These calculated values have been blurred a little, so none is exact.

For the Y-Cu pair (Y_Hf–Cu_i) in m-HfO2, approximate DFT-r2SCAN gives the (2+/+) double donor level above the valence band as 0.73 eV.
According to approximate DFT-HSE06, the (+/0) donor level above the valence band for the Ge-N pair (GeY–NO) in cubic Y2O3 equals 2.52 eV.
When the Au-Sn pair (AuSi–SnSi) in Si-I (remark: at or just beyond a band edge in HSE06) is treated with approximate DFT-HSE06, the (2+/+) double donor level above the valence band is -0.23 eV.
We consider the N-vacancy pair (NO–VO) in A-type La2O3 (remark: a level of N_O–v_O may be missing), for which the approximate DFT-r2SCAN (-/2-) double acceptor level above the valence band is about 4.1 eV.
Note that the approximate DFT-r2SCAN (2-/3-) triple acceptor level above the valence band for Zn on Ga's site next to a vacancy of Ga in zinc-blende GaP (F-43m) (remark: the host may rearrange around Zn_Ga–v_Ga(-2); Zn_Ga–v_Ga can rearrange into a lower defect) is 0.94 eV.
The table lists the approximate PBE0 (0/-) acceptor level above the valence band for the Cl-Li pair (ClO–LiGa) in β-Ga2O3 as 1.55 eV.
When the Si-Ta pair (SiZr–TaZr) in baddeleyite (ZrO2) is treated with approximate DFT-r2SCAN, the (+/-) transition level above the valence band is about 3.4 eV.
